Output of a DFT surrogate for real and hypothetical materials (not first-principles results)

formula, theory, remark, electron barrier [eV]
AlGaN2 (0001)/Yb interface, ML-r2SCAN with HSE06 band edges, this method failed a lab check, 0.96